Estimates for ideal, clean interfaces

rhombohedral NdAlO$_3$(10$\bar{1}$4) grown on orthorhombic GaO$_2$H(100) by estimated r2SCAN+rVV10 -> work of separation 1.6 J/m²
cubic Th(100) grown on cubic Co$_2$MnAl(100) by estimated r2SCAN+rVV10 -> work of separation 3.5 J/m²